Estimated by a model fitted to DFT

Crystal; Functional; Work per unit area to separate the interface into two free surfaces [J/m2]
cubic PdCu3(111) on a hexagonal Ru(10-10) substrate; ML-estimated r²SCAN+rVV10; 4.5
bcc K(110) on a hexagonal NbB2(10-11) substrate; ML-estimated r²SCAN+rVV10; 1